formula, space group, functional, formation energy [eV/atom]
CaCr2HfO6, "R3, #146", ML-r²SCAN+U, -3.0
Sn3P, "Fmmm, #69", ML-r²SCAN, 0.1